Within ML-DFT-r2SCAN, NaNd₂HO₃ (Immm, No. 71) (calculated at 300 K) is found to have an isotopically pure lattice thermal conductivity of 5.2 W/(m K).
Within ML-DFT-r2SCAN, Ga₆B₃Pt₈Au₄ (P3̄m1, No. 164) is found to have a predicted band gap of 0.00 eV.
ZnGa₂GeN₄ (I4̄, No. 82) was studied in ML-r2SCAN+rVV10, where its bulk modulus equals 198 GPa.
Within ML-r2SCAN+rVV10, quasi-harmonic to first order, CaRh₃Zn₂ (P6/mmm, No. 191) is found to have a mean linear thermal expansion at 300 K by r2SCAN of 10.7 10⁻⁶/K.
Te on Hg's site in MgHg3Te4 (P-43m) (in the growth that favours it most) was studied in ML-r2SCAN+rVV10 with HSE06 band edges (remark: further charges may be stable), where its formation energy with Fermi level in mid gap equals 1.43 eV.
Sr₄BrF₇ (P1̄, No. 2) was studied in ML-r2SCAN and HSE06, where its static dielectric constant equals 7.6.
Within ML-DFT-r2SCAN, a dilute solid solution of yttrium in body-centered cubic Mo is found to have a heat of solution from its element of 1.68 eV.
Within ML-DFT-r2SCAN, the TiZn–a-Al₂O₃ interface (remark: a learned potential made the glass) is found to have a unrelaxed work of separation of 1.82 J/m².
Ce₃Cr₂N₆ (I4/mmm, No. 139) was studied in ML-DFT-r2SCAN, where its plasma frequency equals 1.62 eV.
Within ML-r2SCAN with HSE06 band edges, YTe in contact with AlP(001) (remark: this method failed a lab check) is found to have an electron barrier of 0.49 eV.
ScAl₃(100) grown on InAs(100), fit 2 was studied in ML-r2SCAN+rVV10 (remark: this method failed a lab check), where its work of separation equals 1.84 J/m².
P41212 MgAs4(101) on Pca21 ZrO2(100) was studied in ML-r2SCAN+rVV10 with HSE06 band edges, where its valence offset (film less substrate) equals 3.61 eV.
Within ML-DFT-r2SCAN, the (113) surface plane of Pd₆AgZn₂ (Fmmm, No. 69) is found to have a surface energy of 1.41 J/m2.
SrCo₂SiAs (I4mm, No. 107) was studied in ML-DFT-r2SCAN, where its formation energy equals -0.56 eV/atom.
Within ML-DFT-r2SCAN, the (010) surface of Sr5Mg3Cu7Ge3Pd4 (Cm) is found to have an adsorption energy of CO by r2SCAN of -1.46 eV.
Within ML-r2SCAN+rVV10, TiN(001) on TiSi2(001) (C54 structure) (remark: this method failed a lab check) is found to have a work of separation of 1.91 J/m².